Estimated by a model fitted to DFT

Task: estimate the estimated r²SCAN+rVV10 result for Pnma PbCl2(001) covered by R-3m Bi4Te3(10-14).
Answer: work of separation (WoS) 0.35 J m-2

Task: estimate the estimated r²SCAN+rVV10 result for F-43m GaSb(110) covered by Pnma BaCu2Se2(001).
Answer: work of separation (WoS) 0.65 J m-2

Q: What does estimated r²SCAN+rVV10 give for I-42d AgInSe2(110) covered by I-42d CuGaTe2(110)?
A: The work of separation (WoS) is 0.93 J m-2.

Q: What does estimated r²SCAN+rVV10 give for I4/mcm Mo5Si3(100) on Pm-3n Mo3Ga(100)?
A: The work of separation (WoS) is 4.73 J m-2.

Q: What does estimated r²SCAN+rVV10 give for P4/mbm RbAlF4(001) covered by P6/mmm YB2(10-11) (remark: this method failed a lab check: work of separation)?
A: The work of separation (WoS) is 0.18 J m-2.

Q: What does estimated r²SCAN+rVV10 give for Pnma YFeO3(001) on P-4m2 Si3Ge(112) [diamond structure (110)]?
A: The work of separation (WoS) is 2.43 J m-2.

Task: estimate the estimated r²SCAN+rVV10 result for Fm-3m Rh(111) on Fd-3m YRh2(110).
Answer: work of separation (WoS) 4.04 J m-2

Q: What does estimated r²SCAN+rVV10 give for Ce(001)/wolframite-structured MgWO4(010) (remark: this method failed a lab check: a work of adhesion's change between two substrates)?
A: The interfacial cleavage energy is 1.97 J m-2.

Task: estimate the estimated r²SCAN+rVV10 result for R-3 BiI3(01-12) covered by Fm-3m NiSi2(110) (remark: this method failed a lab check: work of separation).
Answer: work of separation (WoS) 0.45 J m-2

Q: What does estimated r²SCAN+rVV10 give for Au(111) on NaTaO3(120) (orthorhombic perovskite structure) (remark: this method failed a lab check: a work of adhesion's change between two substrates)?
A: The interfacial cleavage energy is 0.54 J m-2.

Task: estimate the estimated r²SCAN+rVV10 result for P4/nmm ZrSiS(001) on I-42d AgInS2(101) (remark: this method failed a lab check: work of separation).
Answer: work of separation (WoS) 0.37 J m-2

Task: estimate the estimated r²SCAN+rVV10 result for Pnma Co2Si(100) covered by Cmcm ScGe(010).
Answer: work of separation (WoS) 3.64 J m-2

Q: What does estimated r²SCAN+rVV10 give for P63/mmc BaAgSb(10-10) covered by P63/mmc MoTe2(0001)?
A: The work of separation (WoS) is 0.51 J m-2.

Q: What does estimated r²SCAN+rVV10 give for CuPd(110)/matlockite-structured LaOCl(001) (remark: this method failed a lab check: a work of adhesion's change between two substrates)?
A: The interfacial cleavage energy is 0.65 J m-2.

Q: What does estimated r²SCAN+rVV10 give for Pm-3m CuAu3(111) on Cmc21 Sr2Nb2O7(010) (remark: this method failed a lab check: work of separation)?
A: The work of separation (WoS) is 0.56 J m-2.

Q: What does estimated r²SCAN+rVV10 give for Fdd2 Ag2O3(110) covered by P6/mmm YSi2(11-20) (remark: this method failed a lab check: work of separation)?
A: The work of separation (WoS) is 6.34 J m-2.

Q: What does estimated r²SCAN+rVV10 give for R-3m NaInSe2(10-14) covered by I4/mmm WSi2(101) (remark: this method failed a lab check: work of separation)?
A: The work of separation (WoS) is 0.81 J m-2.

Q: What does estimated r²SCAN+rVV10 give for P63/mmc AuSn(0001) on C2/m Ni3Sn4(001)?
A: The work of separation (WoS) is 1.84 J m-2.

Task: estimate the estimated r²SCAN+rVV10 result for Pm-3m Ni3Si(100) covered by Fm-3m Pd(111).
Answer: work of separation (WoS) 4.76 J m-2

Q: What does estimated r²SCAN+rVV10 give for Cu3Au(111)/orthorhombic perovskite-structured NaTaO3(001) (remark: this method failed a lab check: a work of adhesion's change between two substrates)?
A: The interfacial cleavage energy is 0.77 J m-2.

Task: estimate the estimated r²SCAN+rVV10 result for Fm-3m LiCl(100) covered by R3c BaB2O4(11-20).
Answer: work of separation (WoS) 0.52 J m-2

Q: What does estimated r²SCAN+rVV10 give for Hf(0001)/cubic perovskite-structured KTaO3(110) (remark: this method failed a lab check: a work of adhesion's change between two substrates)?
A: The interfacial cleavage energy is 2.29 J m-2.

Q: What does estimated r²SCAN+rVV10 give for R-3m PdCoO2(01-15) on P63/mmc BaAgSb(0001) (remark: this method failed a lab check: work of separation)?
A: The work of separation (WoS) is 1.44 J m-2.

Task: estimate the estimated r²SCAN+rVV10 result for P4/nmm LiOH(001) covered by P4/nmm AgLaOS(001).
Answer: work of separation (WoS) 0.55 J m-2